amorphous ZrO2–InPt interface by ML-r2SCAN meta-GGA (remark: a learned potential made the glass) -> unrelaxed work of separation 0.9 J/m²
amorphous SiO2–Al3Cr interface by ML-r2SCAN meta-GGA (remark: a learned potential made the glass; this method failed a lab check) -> metal gate effective work function 3.9 eV
Al3Cd6Re2Pt4S2 in Cmcm by ML-r2SCAN meta-GGA -> bulk resistivity at room temperature 37 micro-ohm cm
amorphous Hf82Si11Ni7 oxide by ML-r2SCAN with HSE06's shift (remark: a learned potential made the glass; this method failed a lab check) -> predicted Tauc gap 5.2 eV
scandium pyrosilicate (Sc2Si2O7) in C2/m, Ca incorporated on the Sc sublattice by ML-DD-RSH-CAM (remark: further charges may be stable) -> ε(1+/0) − Ev 0.9 eV
Sr4Pd3Ge in Pmm2 by ML-r2SCAN meta-GGA -> predicted band-gap energy 0.0 eV
Ti2CN(011) slab in Imma by ML-r2SCAN meta-GGA -> specific surface energy 2.6 J/m²
La2Zn2CdNi2Pd in P4mm by ML-r2SCAN+rVV10 -> bulk modulus B0 83 GPa
amorphous Cr40Al36Hf24 oxide by ML-r2SCAN+rVV10 (remark: a learned potential made the glass) -> E-modulus 97 GPa
Ge3NSb3(001) slab in Pnma by ML-r2SCAN meta-GGA -> electron work function 4.5 eV
amorphous Al82La18 oxynitride with 43% N by ML-r2SCAN+rVV10 (remark: a learned potential made the glass) -> E-modulus 150 GPa
Mo7Ir7RhSe2N42 in P-1 by ML-r2SCAN meta-GGA -> free-carrier plasma frequency 1.2 eV